Formula; Space group; Method; G-modulus [GPa]
GaSe2; P21/c; ML-r2SCAN+rVV10; 12.6
Ba4SrMn2O9; P321; ML-r2SCAN+U; 47.3
HfZrSnN; C2/c; ML-r2SCAN meta-GGA; 73
HfZr3C4; Cmmm; ML-r2SCAN meta-GGA; 179